Estimated by a model fitted to DFT

1. ErAs(100) on Zr3Te(110): ML-r2SCAN+rVV10 work of separation 2.32 J/m²
2. Sc2C(0001) on Ni3B(010): ML-r2SCAN+rVV10 work of separation 3.99 J/m²